These calculated values have been blurred a little, so none is exact.

[approximate HSE06 hybrid DFT] The (0/2+) thermodynamic transition level above the valence band edge for the B–B complex (B_Si–B_Si) in 4H-silicon carbide (remark: the host may rearrange around B_Si–B_Si(+2); at or just beyond a band edge in HSE06) is -0.18 eV.
Result for Sc on Mg's site next to Sc on Mg's site in MgO (Fm-3m), approximate HSE06 hybrid DFT level, binding energy (> 0 is attractive) for neutral defects: 0.73 eV.
We consider the Ca–C complex (Ca_Hf–C_O) in monoclinic hafnia, for which the approximate r2SCAN meta-GGA minimum computed energy of the pair at 4.02 Å relative to the pair at its shortest separation (total charge -4) is about -0.8 eV.
Property: GB segregation energy E_seg per defect; system: the Ir Σ5(210) grain boundary with Si at interstitial site 1; approximate r2SCAN (Ansatz, on a learned potential's structure, mesh ang: 32) value: -1.21 eV.
The metastable (6-/5-) thermodynamic transition level below the conduction band edge that approximate HSE06 hybrid DFT assigns to Ti on Hf's site next to interstitial O in HfO2 (Pca21) (remark: Ti_Hf–O_i(-6) may not be converged) is 0.18 eV.
We consider the junction between the In0.25Ga0.75N layer and the underlying (0001)-oriented GaN, for which the approximate HSE06 hybrid DFT valence band step from GaN to In0.25Ga0.75N is 0.27 eV.
Within approximate HSE06 hybrid DFT, the binding energy (> 0 is attractive) for (Sn_Zn–V_O)^2+ formed from Sn_Zn^2+ + V_O^0 for the vacancy–Sn complex (V_O–Sn_Zn) in wurtzite zinc oxide (P6_3mc) comes to 1.35 eV.
System: the vacancy–Ag complex (V_Cd–Ag_Cd) in zinc-blende cadmium telluride (remark: Ag_Cd–v_Cd can rearrange into a lower defect); functional: approximate HSE06 hybrid DFT; binding energy (> 0 is attractive) for Fermi energy at mid-gap: -0.11 eV.
With the approximate r2SCAN meta-GGA functional, the E_seg (relative to bulk InP) for Se incorporated on As or P sites at the In0.5Ga0.5As/InP(001) heterojunction interface (0.72×10¹⁴ atoms/cm²) works out to -0.04 eV.
